Note: every value here is a machine-learned estimate of the named method's result; none was calculated or measured. Some random noise has been added.

We consider a pair of adjacent defects in CdTe (F-43m) comprising an extra Pt atom between lattice sites and the Fe interstitial (remark: all defects neutral), for which the ML-HSE06 binding energy is about 1.2 eV.
Within ML-HSE06, the binding energy (cost of moving the two defects far apart, all species neutral) for Te on the O sublattice in the first coordination shell of the Sb-on-Al substitution in α-Al2O3 comes to about 0.73 eV.
With exchange and correlation described by ML-HSE06, the neutral-pair binding energy for Mo occupying one Ge site directly beside one Bi atom in place of a host Ge atom in quartz-type GeO2 is 5.4 eV.
The value we adopt for the ML-HSE06 neutral binding energy (referenced to the two isolated neutral defects, positive if pairing is favoured) of Br on the As sublattice in the first coordination shell of Ti substituting for Ga in zinc-blende GaAs is 0.7 eV.
The value we adopt for the ML-HSE06 pair dissociation energy (energy needed to split the neutral pair into isolated neutral defects) of the first-neighbour pair formed by Mn on the Zn sublattice and the Co_Zn substitutional defect in wurtzite ZnO is about 0.9 eV.
The ML-HSE06 result for the pair binding energy (energy of the isolated neutral defects minus that of the neutral pair) of the 1NN complex of a single S interstitial with a single Si atom replacing N in BN (P63/mmc) is about 3.6 eV.
Within the ML-HSE06 approximation, the neutral-pair binding energy (positive when the pair is more stable than its separate neutral parts) for the nearest-neighbour configuration of the P-on-S substitution and an extra Pt atom between lattice sites in bulk 2H-MoS2 takes the value 1.4 eV.
